Estimates, from a fitted model

# ML-estimated thermal conductivity κ [W/(m K)]; ML-estimated formation enthalpy [eV/atom]; ML-estimated modulus of elasticity [GPa]; ML-estimated atomic volume [Å³]; ML-estimated bulk modulus [GPa]
NdOsAsO is 5.3 -1.8 155 17.44 135
strontium ruthenium aluminum oxide Sr3Ru1.95Al0.05O7 is 4.24 -2.3 159 13.10 163
CeZn3TeS4O10 is 1.83 -1.7 67 15.56 55
I2OsSe is 1.87 -0.15 35.0 28.7 25.0
strontium magnesium fluoride SrMgF6 is 2.36 -3.1 65 12.62 52
Ca2.88Mn0.03Ga0.2Fe0.09Al1.8Si3O12 is 6.1 -3.4 254 10.43 168
CdSnP1.14As0.86 is 3.86 -0.17 69 26.2 61
Al(IO3)3 is 1.58 -0.9 61 14.22 37.1
MgSnSb2 is 4.02 -0.21 44.9 33.6 43.9
CoTe1.7Se0.3 (Pnnm, #58) is 8.6 -0.28 110 20.9 83
Cu3NbS3.5Se0.5 is 2.84 -0.70 65 20.4 44.8
CoAg2GeS4 is 0.76 -0.40 56 20.8 61
Y0.31Hf0.69O1.925 (Fm-3m) is 2.75 -3.9 248 12.07 179
CaI2Cl8 is 0.74 -1.0 14.1 30.6 10.2
AgBi2Te4 is 0.77 -0.19 41.2 31.6 39.9
terbium yttrium selenide TbYSe3 is 1.23 -2.1 78 25.3 68